Formula	Space group	Theory	Debye-averaged speed of sound [km/s]
Mg8AgSnSb2Rh4	#10	ML-r²SCAN	2.73
Ca-Ni-Y compound CaNi2Y3	#191	ML-r²SCAN	2.32
BiMnMoO6 (bismuth manganese molybdenum oxide)	#102	ML-r2SCAN+U	3.30
Ca-Mg-In-Ga compound Ca32Mg8InGa3	#51	ML-r²SCAN	2.92